{"compound": "ZnSn", "space_group": "P63/mmc", "system": "(10-10) surface", "method": "ML-RPBE", "adsorption energy of COOH by RPBE [eV]": 0.1}
{"compound": "GeHf2Si3 (011)", "space_group": "C2221", "method": "ML-r²SCAN", "adsorption energy of CO by r2SCAN [eV]": -1.4}
{"compound": "Al2CHf4N (30-2)", "space_group": "C2/m", "method": "ML-RPBE", "adsorption energy of H by RPBE [eV]": -0.9}
{"compound": "MgO12SrTa4 (310)", "space_group": "Cmmm", "method": "ML-RPBE", "adsorption energy of H by RPBE [eV]": 0.1}
{"compound": "Fe6GdSn (100)", "space_group": "Fm-3m", "method": "ML-RPBE", "adsorption energy of COOH by RPBE [eV]": -1.4}
{"compound": "B2LuMn (212)", "space_group": "Pnma", "method": "an ML model of the study of adsorption in HSE06 (starting from r2SCAN's structures)", "adsorption energy of O by HSE06 [eV]": -2.4}
{"compound": "α-Li2MnS4Sn (110)", "method": "an ML model of the study of adsorption in HSE06 (starting from r2SCAN+rVV10's structures)", "adsorption energy of CO by HSE06 [eV]": -0.3}
{"compound": "Sc3Si (221)", "space_group": "Pm-3m", "method": "an ML model of the study of adsorption in HSE06 (starting from r2SCAN's structures)", "adsorption energy of S by HSE06 [eV]": -3.9}
{"compound": "As4NiRu3Sb4 (100)", "space_group": "Pmmm", "method": "ML-r²SCAN", "adsorption energy of O by r2SCAN [eV]": 0.8}
{"compound": "Ag4S5Te (001)", "space_group": "I4/m", "method": "ML-RPBE", "adsorption energy of H by RPBE [eV]": 0.0}
{"compound": "CeNd2Si2 (112)", "space_group": "P4/nmm", "method": "ML-r²SCAN", "adsorption energy of H by r2SCAN [eV]": -1.1}
{"compound": "MnGeAsTe", "space_group": "P-3m1", "system": "(0001) surface", "method": "an ML model of the study of adsorption in HSE06 (starting from r2SCAN's structures)", "adsorption energy of H by HSE06 [eV]": 0.5}
{"compound": "Ge4Ru2U3 (01-2)", "space_group": "P-1", "method": "ML-RPBE", "adsorption energy of OOH by RPBE [eV]": 2.1}
{"compound": "Co10CuFe2RuSr2 (010)", "space_group": "Pnc2", "method": "ML-RPBE", "adsorption energy of N by RPBE [eV]": -0.5}
{"compound": "Co4Ge3Ir2 (001)", "space_group": "I4/mmm", "method": "ML-RPBE", "adsorption energy of S by RPBE [eV]": -0.7}
{"compound": "GaSiTa4V6 (01-15)", "space_group": "R-3m", "method": "ML-r²SCAN", "adsorption energy of H by r2SCAN [eV]": -1.2}
{"compound": "HgO4SnTa2 (111)", "space_group": "Fddd", "method": "an ML model of the study of adsorption in HSE06 (starting from r2SCAN's structures)", "adsorption energy of N by HSE06 [eV]": 0.2}
{"compound": "TiCrB2", "space_group": "Amm2", "system": "(010) surface", "method": "ML-RPBE", "adsorption energy of H by RPBE [eV]": -0.9}
{"compound": "Fe4Rh5 (001)", "space_group": "I4/mmm", "method": "an ML model of the study of adsorption in HSE06+D4 (starting from r2SCAN's structures)", "adsorption energy of O by HSE06+D4 [eV]": 0.0}
{"compound": "AsHfOs (311)", "space_group": "F-43m", "method": "an ML model of the study of adsorption in HSE06+D4 (starting from r2SCAN+rVV10's structures)", "adsorption energy of O by HSE06+D4 [eV]": -1.8}
{"compound": "FePt3 (111)", "space_group": "Pm-3m", "method": "ML-RPBE", "adsorption energy of H by RPBE [eV]": -0.3}
{"compound": "Cu2S4TiZn (120)", "space_group": "I-4", "method": "an ML model of the study of adsorption in HSE06 (starting from r2SCAN's structures)", "adsorption energy of O by HSE06 [eV]": 1.0}
{"compound": "Ag2Te2O7", "space_group": "P-1", "system": "(102) surface", "method": "ML-r²SCAN", "adsorption energy of CO by r2SCAN [eV]": -1.0}
{"compound": "Ni2PtAu", "space_group": "P4/mmm", "system": "(111) surface", "method": "an ML model of the study of adsorption in HSE06 (starting from r2SCAN's structures)", "adsorption energy of CO by HSE06 [eV]": -1.7}